To the reader: each result here is what a machine-learned model estimates the named functional would give, not a calculation or measurement. Some random noise has been added.

For Ir(111) deposited over sulfur at a coverage of 0.44 ML on BaO-terminated BaSnO3(001) (cubic perovskite structure) (remark: this method failed a lab check: a work of adhesion's change between two substrates), the relaxed film-substrate work of separation expected from estimated r2SCAN+rVV10 is 0.4 J/m2.
As for TiN(001)/Zr-terminated SrZrO3(010) (orthorhombic perovskite structure) with 4.5e14 sulfur atoms per square centimetre between film and substrate (remark: not checked against measurements), the film-substrate work of separation (including relaxation, with the impurity remaining on the surface where it is more stable) with estimated r²SCAN comes out at about 0.21 J/m2.
Note that the estimated r²SCAN relaxed interfacial work of separation for the Fe(110)/O-terminated PdCoO2(0001) (delafossite structure) junction incorporating 2.9e14 atoms/cm² of chlorine (remark: not checked against measurements) is 1.09 J/m2.
According to estimated r2SCAN+rVV10, the work of separation for the Co(0001)/BaO(001) (rock salt structure) interface after the addition of 0.60 ML of magnesium (remark: this method failed a lab check: a work of adhesion's change between two substrates) equals about 0.7 J/m2.
The estimated r2SCAN+rVV10 data give the work of adhesion (energy per area to part the interface into relaxed surfaces, leaving the impurity where the energy is lower) for an interface holding chlorine at 2/3 monolayer coverage between Os(0001) and B-terminated TiB2(0001) (aluminium diboride structure) (remark: this method has passed no lab check, and failed one on pairs that react) as 1.0 J/m2.
Estimated r2SCAN+rVV10 film-substrate work of separation (including relaxation, with the impurity remaining on the surface where it is more stable) for Ga(010) on AlF3(10-10) (rhombohedral trifluoride structure) with 6.7 atoms of boron per square nanometre between them (remark: this method failed a lab check: a work of adhesion's change between two substrates): about 0.38 J/m2.
The estimated r2SCAN+rVV10 result for the relaxed adhesion energy (work per area to split the interface, minimized over which surface keeps the impurity) of the Mg(0001)/Mo2C(111) (ζ-Fe2N structure) stack with 5.1 aluminum atoms per square nanometre between the layers (remark: this method has passed no lab check, and failed one on pairs that react) is 2.33 J/m2.
Entry for Mg(0001) in contact with LaB6(111) (calcium hexaboride structure) across an interface containing sulfur at an areal density of 7.6 nm^-2 (remark: this method has passed no lab check, and failed one on pairs that react): estimated r2SCAN+rVV10 relaxed work of separation (cost per unit area of detaching the film, with the impurity on the more favourable face) = 0.49 J/m2.
This section concerns Ta(110) bonded to TiB(101) (FeB structure) with nitrogen at 0.44 monolayer coverage in between (remark: not checked against measurements), whose relaxed adhesion energy (work per area to split the interface, minimized over which surface keeps the impurity) in estimated r²SCAN is about 3.24 J/m2.
With the estimated r2SCAN+rVV10 functional, the work of separation after relaxation for Bi(0001) on TaN(10-10) (tungsten carbide structure) with fluorine at 0.83 monolayer coverage where the two meet (remark: this method has passed no lab check, and failed one on pairs that react) works out to 0.4 J/m2.
For IrO2(110) (rutile structure) covered first with chlorine at 13.3 atoms per nm² and then with RuAl(110) (remark: this method has passed no lab check, and failed one on pairs that react), estimated r2SCAN+rVV10 gives the separation energy per unit area (after relaxation, impurity kept on the side that minimizes the energy) as about 1.8 J/m2.
The table lists the estimated r2SCAN+rVV10 work of separation after relaxation for V(110) on HfC(110) (rock salt structure) with 6.6 atoms of sulfur per square nanometre where the two meet (remark: this method has passed no lab check, and failed one on pairs that react) as about 3.0 J/m2.
Estimated r2SCAN+rVV10 relaxed work of adhesion for an interface holding chlorine impurities at 1.0e15 cm⁻² between Fe(110) and Pt-terminated PtCoO2(0001) (delafossite structure) (remark: this method has passed no lab check, and failed one on pairs that react): 1.7 J/m2.
The estimated r2SCAN+rVV10 data give the work of separation (relaxed, with the impurity staying on whichever surface gives the lower energy) for the interface between Ru(0001) and LiAlO2(100) (γ-LiAlO2 structure) containing 0.87 ML of sulfur (remark: this method failed a lab check: a work of adhesion's change between two substrates) as 0.6 J/m2.
